| Formula | Symmetry | Case | Functional | Remark | Result |
|---|---|---|---|---|---|
| VRuAs4 in bilayer form | - | - | ML-r2SCAN+rVV10 | this method failed a lab check | work of adhesion 0.45 J m⁻² |
| W2IrAl2 | I4/mmm, no. 139 | (101) face | ML-r²SCAN | - | workfunction 4.5 eV |
| Li8OBr3Cl3 | R-3m | at 300 K | ML-r²SCAN | - | isotopically pure lattice thermal conductivity 1.4 W/(m·K) |
| Ge22Sb30Te20Se28 glass | - | - | an ML model of a learned potential | - | density ρ 5.4 g/cc |